Estimates for ideal, clean interfaces

Formula, Theory, Remark, Work of separation [J/m²]
cubic copper tantalum selenide (110) on cubic magnesium selenide (100), estimated r²SCAN+rVV10, -, 0.53
Fd-3m Si(110) on I-42m Cu2ZnGeSe4(001), estimated r²SCAN+rVV10, -, 0.9
I-4 Ti3Ge(101) on Pm-3m TmTl(110), estimated r²SCAN+rVV10, -, 2.5
Im-3m Cr(110) on Fm-3m KH(110), estimated r²SCAN+rVV10, this method failed a lab check: work of separation, 1.25
D03 LaMg3 (110) on tetragonal AlInAs2 (100) [zincblende (110)], estimated r²SCAN+rVV10, this method failed a lab check: work of separation, 1.62
C15 HfMo2 (110) on monoclinic bismuth vanadate (010), estimated r²SCAN+rVV10, this method failed a lab check: work of separation, 3
hexagonal nickel antimonide (10-11) on rhombohedral RbHoSe2 (0001), estimated r²SCAN+rVV10, this method failed a lab check: work of separation, 0.37
Pbcn MgNb2O6(010) on R-3m LaSb5O12(10-14), estimated r²SCAN+rVV10, -, 0.56
I4/mcm W2B(101) on I-4 Cu2ZnSnS4(100), estimated r²SCAN+rVV10, this method failed a lab check: work of separation, 2.52
hexagonal Pm (0001) on hexagonal pentatitanium trisilicide (0001), estimated r²SCAN+rVV10, -, 2.84
cubic iron rhodium (111) on CrB-type tantalum monoboride (001), estimated r²SCAN+rVV10, -, 4.71
orthorhombic thallium fluoride (100) on TiSi2-type RuAl2 (101), estimated r²SCAN+rVV10, -, 0.62
hexagonal Ru7B3 (10-10) on hexagonal BaAgP (0001), estimated r²SCAN+rVV10, this method failed a lab check: work of separation, 2.13
calcium fluoride (110) covered by rhodium (001), estimated r²SCAN+rVV10, this method failed a lab check: a work of adhesion's change between two substrates, 0.72
hexagonal technetium (10-10) on triclinic CaGe2O5 (100), estimated r²SCAN+rVV10, this method failed a lab check: work of separation, 1.79
bcc molybdenum (100) on hexagonal gallium(II) sulfide (0001), estimated r²SCAN+rVV10, this method failed a lab check: work of separation, 1.69